Output of a DFT surrogate (not first-principles results):

When Na3NiAu3S6O26 [P21/c] is calculated with ML-r²SCANh, the maximum local moment m_max is 1.69 Bohr magnetons.

We ran ML-r²SCAN on Ta4GaC2P [P-6m2] and found that its D_calc is 12.8 g/cm^3.

We ran ML-r²SCAN on tetragonal intermetallic Mg3Pd2Zn [P4/mmm] and found that its hyperbolic bandwidth is 0.000 eV.

When MnTlVO5 [Pnma] is calculated with ML-r²SCAN+U, the Js is 0.000 T.

We ran ML-r²SCAN+rVV10 on hexagonal strontium nickel antimonide (Sr6NiSb2) [P-62m] and found that its DOS at EF is 0.391 per eV per atom.

We ran ML-r²SCAN on Pd2HfAl [Fm-3m] and found that its ZPVE is 24.8 meV/atom.

We ran ML-HSE on monoclinic Mg3Si4O10(O2) [Cc] and found that its predicted smallest direct gap including spin–orbit coupling (SOC) is 5.59 eV.

When tetragonal SrLa8Sn3B4Rh24 [P4_2/n] is calculated with ML-r²SCAN, the R(633 nm) is 55.1 %.

When monoclinic SiBAsO6 [Cc] is calculated with ML-r²SCAN, the predicted lowest direct bandgap is 5.17 eV.

When monoclinic palladium gold selenide (Pd3AuSe8) [C2/m] is calculated with ML-r²SCAN+rVV10, the volume-normalised absorption cross-section of a small spherical particle in water over 700–1350 nm is 3.43 μm²/μm³.

We ran ML-r²SCAN+rVV10 on Ho4Lu2Se3 [I41/amd] and found that its elastic tensor component C66 is 45.6 GPa.

We ran ML-r²SCAN on Sr2Ag2Pt [C2/c] and found that its elastic tensor component C44 is 20.5 GPa.

When Ca2Ni4AlAs3 [P-4m2] is calculated with ML-r²SCAN, the smallest eigenvalue of the unscreened plasma frequency tensor is 3.89 eV.

When monoclinic intermetallic Y2Co2Cu3 [C2/m] is calculated with ML-r²SCAN (remark: probably metallic, and in good metals electrons carry most of the heat), the minimum phonon thermal conductivity is 0.787 W/m-K.

When tetragonal HfMo2Si2C [P4/mmm] is calculated with ML-r²SCAN, the R(550 nm) is 54.1 %.

When monoclinic cobalt zinc oxide (CoZnO2) [Cm] is calculated with ML-r²SCAN shifted to the HSE06 gap, the birefringence Δn at 589 nm is 0.044.